Machine-learning estimates, not calculations

Calculations on orthorhombic Cu3Ge (100) on a tetragonal MnO2 (110) substrate with surrogate r2SCAN+rVV10 (remark: this method failed a lab check: work of separation) yield a work of separation of 1.57 J/m².
With surrogate r2SCAN+rVV10, we obtain for tetragonal Sn (100) on a rhombohedral BaSiF6 (11-20) substrate (remark: this method failed a lab check: work of separation) a work of separation of 0.27 J/m².
Calculations on body-centered cubic Ta (110) on a matlockite-type BaHCl (001) substrate with surrogate r2SCAN+rVV10 (remark: this method failed a lab check: work of separation) yield a work of separation of 0.64 J/m².
Calculations on rhombohedral Sb2TeSe2 (0001) on a rhombohedral BaGeF6 (11-20) substrate with surrogate r2SCAN+rVV10 yield a work of separation of 0.2 J/m².
With surrogate r2SCAN+rVV10, we obtain for cubic NaBr (100) on a rhombohedral AgInO2 (01-12) substrate a work of separation of 0.5 J/m².
Calculations on face-centered cubic Pt (111) on a hexagonal HfB2 (0001) substrate with surrogate r2SCAN+rVV10 yield a work of separation of 6.33 J/m².
With surrogate r2SCAN+rVV10, we obtain for trigonal ZrTe2 (0001) on a tetragonal NbAs (001) substrate a work of separation of 2.02 J/m².
Calculations on orthorhombic Pd2B (110) on a cubic Co2MnSi (110) substrate with surrogate r2SCAN+rVV10 yield a work of separation of 3 J/m².